Surrogate-model predictions

| Compound | Functional | Remark | W$_{sep}$ [J m⁻²] |
|---|---|---|---|
| P63/mmc Hf(10-10) on R-3 MgTiO3(01-12) | ML-r2SCAN+rVV10 | this method failed a lab check: work of separation | 2.6 |
| fcc Co (100) with an orthorhombic ZrGe$_{2}$ (021) overlayer | ML-r2SCAN+rVV10 | - | 3 |
| orthorhombic Na$_{2}$PtO$_{2}$ (011) with a SiC (111)B [F-43m] overlayer | ML-r2SCAN+rVV10 | - | 1.7 |
| L10 MnPt (101) with a CsCl-type YbPd (110) overlayer | ML-r2SCAN+rVV10 | - | 2.6 |
| bcc W (100) with a trigonal Zr$_{5}$Te$_{6}$ (11-20) overlayer | ML-r2SCAN+rVV10 | - | 3.4 |
| monoclinic ZnWO$_{4}$ (010) with a fcc Au (110) overlayer | ML-r2SCAN+rVV10 | this method failed a lab check: work of separation | 0.7 |
| hexagonal CaP (10-10) with a fcc Al (111) overlayer | ML-r2SCAN+rVV10 | this method failed a lab check: work of separation | 1.3 |
| monoclinic Sr$_{2}$Ru$_{3}$O$_{10}$ (10-1) with a hexagonal Hf$_{5}$Si$_{3}$ (10-10) overlayer | ML-r2SCAN+rVV10 | - | 6.2 |